Task: estimate the ML-r2SCAN meta-GGA result for Ba21Sr3In16P32 [I422].
Answer: mean lattice thermal conductivity with one isotope of each element at 300 K by the Boltzmann equation in r2SCAN 1.05 W/(m K)

Task: estimate the ML-r²SCAN+rVV10 with HSE06 band edges result for the ZrC (100)/1L TiS3 contact (remark: this method failed a lab check).
Answer: electron barrier 0.17 eV

Q: What does ML-HSE06 hybrid DFT give for Na3GdN2 [Ia-3]?
A: The estimated band gap is 1.79 eV.

Q: What does ML-RPBE give for the (10-1) surface plane of Mg8ZnGa2 [C2/m]?
A: The surface energy is 0.56 J/m².

Q: What does ML-r2SCAN meta-GGA give for melt-quenched amorphous (Ta2O5)0.54(Al2O3)0.27(La2O3)0.19 (remark: a learned potential made the glass)?
A: The estimated gap with tail states is 3.89 eV.

Task: estimate the ML-r2SCAN meta-GGA result for the (0001) surface plane of Ba2CoB5 [R-3m].
Answer: work function 2.42 eV

Q: What does ML-r2SCAN meta-GGA give for C6H8BaN6O8 [P-1]?
A: The electronic permittivity by r2SCAN is 2.69.

Task: estimate the ML-r²SCAN with HSE06 band edges result for the O-terminated diamond (111)–Au2Pb interface (remark: this method failed a lab check).
Answer: electron barrier 3.70 eV

Q: What does ML-r²SCAN, quasi-harmonic to first order give for Ca4C [Pm-3m]?
A: The mean linear thermal expansion at 300 K by r2SCAN is 16.8 10⁻⁶/K.

Task: estimate the ML-r²SCAN+rVV10 result for ScAlN2 (010) [wurtzite (10-10)] on LaSe (100) (remark: this method failed a lab check).
Answer: work of separation 1.39 J/m²

Q: What does ML-r²SCAN+rVV10 give for the (100) surface plane of SnHg3Ge3Se9S2 [P21/c]?
A: The ionization potential is 5.99 eV.

Q: What does ML-r2SCAN meta-GGA give for crystalline W3Ru on an a-ZrO2 substrate (remark: a learned potential made the glass)?
A: The unrelaxed work of separation is 3.07 J/m².